HfPo7O16 [C2/c], (100) surface | ML-DFT-r2SCAN | VBM depth below vacuum: 5.8 eV
interface of In0.6875Al0.3125As0.5P0.5 with In0.4375Al0.5625As0.75Sb0.25 (substrate: GaSb(001)) | ML-HSE06 + spin-orbit coupling (remark: this method failed a lab check) | Ec(In0.4375Al0.5625As0.75Sb0.25) - Ec(In0.6875Al0.3125As0.5P0.5): 0.2 eV
cesium lithium iron oxide (Cs2Li2FeO4) [P-1], neutral O vacancy, O-rich | ML-r2SCAN+U | formation energy: 2.2 eV
VLiSiO4 [P4_122] | ML-r2SCAN+U | heat of formation: -2.8 eV atom⁻¹
potassium tantalum vanadium oxide (K2Ta3VO11) [P1] | ML-DFT-r2SCAN | modulus of rigidity: 69 GPa
Co0.84C0.1B0.03P0.03 glass | ML-DFT-r2SCAN (remark: a learned potential made the glass; the modulus is about 15% above a fully relaxed glass's) | modulus of elasticity in tension: 162 GPa
vanadium boride (V5B6) [Cmmm] | ML-DFT-r2SCAN | average linear thermal expansivity at T = 300 K: 5 ppm/K
amorphous Sn0.36Te0.25Se0.21In0.18 | ML-r2SCAN+rVV10 (remark: a learned potential made the glass) | mass density (ρ): 5.8 g/cm³